Estimated by a model fitted to DFT

crystal; theory; remark; work of separation W_sep [J m-2]
YRh2 (110) on top of RbI (100); ML-predicted r2SCAN+rVV10; this method failed a lab check: work of separation; 0.7
Ta2Ni (110) on top of InAs (111)A; ML-predicted r2SCAN+rVV10; this method failed a lab check: work of separation; 2.93
Hf2Si (001) on top of V3S (110); ML-predicted r2SCAN+rVV10; -; 3.57
Hf2S (10-10) on top of ZrPtGe (001); ML-predicted r2SCAN+rVV10; -; 2.83
Pb (111)–Pd2Si (11−21) interface; ML-predicted r2SCAN+rVV10; this method has passed no lab check, and failed one on pairs that react; 1.57
Co2FeAl (111) on top of PrB6 (111); ML-predicted r2SCAN+rVV10; -; 3.07
Hf (10-11) on top of Ni3Sn4 (001); ML-predicted r2SCAN+rVV10; -; 3.36
P4/mbm Mo3B2(201) on Fm-3m BaF2(110); ML-predicted r2SCAN+rVV10; this method failed a lab check: work of separation; 0.82
MoB (001) on top of MnPt (001); ML-predicted r2SCAN+rVV10; -; 4.32
InGaAs2 (100) [zincblende (110)] on top of cubic CdS (110); ML-predicted r2SCAN+rVV10; -; 1.3
InSe (0001) (P63/mmc) on top of Be2C (111); ML-predicted r2SCAN+rVV10; -; 0.31
Ba3MgNb2O9 (11-20) on top of cubic PbTiO3 (100); ML-predicted r2SCAN+rVV10; -; 1.83
Tl (0001)–InTaO4 (010) interface; ML-predicted r2SCAN+rVV10; this method failed a lab check: a work of adhesion's change between two substrates; 0.71
Pm-3m BaSnO3(100) on Pnma LaYO3(100); ML-predicted r2SCAN+rVV10; -; 1.7
CuSe2 (001) on top of NaHoS2 (10-14); ML-predicted r2SCAN+rVV10; this method failed a lab check: work of separation; 0.54
monoclinic MoO2 (10-1) on top of Co3O4 (111); ML-predicted r2SCAN+rVV10; this method failed a lab check: work of separation; 1.26
Ti5Al2C3 (0001) on top of TlBiTe2 (0001); ML-predicted r2SCAN+rVV10; this method failed a lab check: work of separation; 2.3
Cu (001)–polar orthorhombic hafnia-structured ZrO2 (210) interface; ML-predicted r2SCAN+rVV10; this method failed a lab check: a work of adhesion's change between two substrates; 1.17
C2/m NbTe2(20-1) on Cmc21 Mg2PN3(100); ML-predicted r2SCAN+rVV10; this method failed a lab check: work of separation; 0.52
BiGaO3 (100) on top of BeS (110); ML-predicted r2SCAN+rVV10; -; 1.13
Co2MnAl (111) on top of MgCl2 (0001); ML-predicted r2SCAN+rVV10; this method failed a lab check: work of separation; 0.31
Pnma LaGaO3(001) on F-43m AlAs(110); ML-predicted r2SCAN+rVV10; -; 1.99
P43212 ZnP2(001) on R-3m BaGeF6(10-10); ML-predicted r2SCAN+rVV10; -; 0.4
Hf3Al3C5 (0001) on top of BiO2 (100); ML-predicted r2SCAN+rVV10; this method failed a lab check: work of separation; 2.96